Surrogate-model predictions

## Zr<sub>3</sub>Al<sub>3</sub>C<sub>5</sub>(0001)/LaPb<sub>3</sub>(111) junction
ML-estimated r²SCAN+rVV10 results
ideal work of separation: 1.58 J m-2

## Fe<sub>3</sub>Al<sub>2</sub>Si<sub>4</sub>(010)/AlAs(110) junction
ML-estimated r²SCAN+rVV10 results
remark: this method failed a lab check: work of separation
ideal work of separation: 1.91 J m-2

## Ra(110)/InGaSb<sub>2</sub>(112) [zincblende (110)] junction
ML-estimated r²SCAN+rVV10 results
remark: this method failed a lab check: work of separation
ideal work of separation: 1.22 J m-2

## Nb<sub>2</sub>C(100)/β-W(100) junction
ML-estimated r²SCAN+rVV10 results
ideal work of separation: 5.78 J m-2

## YAg(100)/Dy(0001) junction
ML-estimated r²SCAN+rVV10 results
ideal work of separation: 2.31 J m-2

## Bi<sub>4</sub>Se<sub>3</sub>(0001)/Zr<sub>2</sub>Se(010) junction
ML-estimated r²SCAN+rVV10 results
ideal work of separation: 2.24 J m-2

## Pm-3m Cu3Au(100) on Pa-3 PtAs2(100)
ML-estimated r²SCAN+rVV10 results
remark: this method failed a lab check: work of separation
ideal work of separation: 2.49 J m-2

## V(110)/V<sub>2</sub>AlC(0001) junction
ML-estimated r²SCAN+rVV10 results
ideal work of separation: 5.52 J m-2